Estimated by a model fitted to DFT

tetragonal PbTiO$_3$ (100)/rhombohedral InGaZnO$_4$ (11-20) stack by surrogate r2SCAN+rVV10 → work of separation per unit area 1.88 J/m^2
fcc Cu (110)/monoclinic HfSe$_3$ (001) stack by surrogate r2SCAN+rVV10 (remark: this method failed a lab check: work of separation) → work of separation per unit area 1.32 J/m^2
Pm-3n V3Si(100) on P4/mmm Ba2Nb5O9(001) by surrogate r2SCAN+rVV10 → work of separation per unit area 2.1 J/m^2
cubic ZrRh$_3$ (100)/tetragonal SrGa$_4$ (101) stack by surrogate r2SCAN+rVV10 → work of separation per unit area 3.89 J/m^2